C27 Sc6 V26 in Pm-3m, no. 221 | ML-DFT (r2SCAN) | predicted bandgap 0.00 eV
YZr2Cu3InBi2 in Imm2 | ML-r2SCAN+rVV10 | predicted bandgap 0.00 eV
PbBi2O4 in P1 | ML-DFT (r2SCAN) | predicted bandgap 2.08 eV
YWN3 in C2/c | ML-DFT (r2SCAN) | predicted bandgap 2.68 eV
Rb10Y2Zr2CrO15 in P-1 | ML-r2SCAN+rVV10 | predicted bandgap 0.80 eV
Ca7Eu3Bi3Au10 in P4/mmm | ML-r2SCAN+rVV10 | predicted bandgap 0.00 eV
As1 Ca1 Ga1 in P4/nmm, no. 129 | ML-r2SCAN+rVV10 | predicted bandgap 0.00 eV
P2 Pt1 S6 in C2, no. 5 | ML-r2SCAN+rVV10 | predicted bandgap 1.29 eV
C7H7NS4W in P-1, no. 2 | ML-r2SCAN+rVV10 | predicted bandgap 1.70 eV
Ag5 Au16 Mg2 Ti8 in P-6m2, no. 187 | ML-DFT (r2SCAN) | predicted bandgap 0.00 eV
Ba3Zn2Al4 in C2/m | ML-DFT (r2SCAN) | predicted bandgap 0.00 eV
Ge2 Pb1 Rh3 in P6/mmm, no. 191 | ML-DFT (r2SCAN) | predicted bandgap 0.00 eV
Ga1 Mn1 Zn2 in P4/mmm, no. 123 | ML-DFT (r2SCAN) | predicted bandgap 0.00 eV
CuRh4In in F-43m | ML-DFT (r2SCAN) | predicted bandgap 0.00 eV
Ga2 Sc3 Si1 in Pmmm, no. 47 | ML-DFT (r2SCAN) | predicted bandgap 0.00 eV
Cr3 Fe1 Ni12 Pt18 Si2 in Immm, no. 71 | ML-DFT (r2SCAN) | predicted bandgap 0.00 eV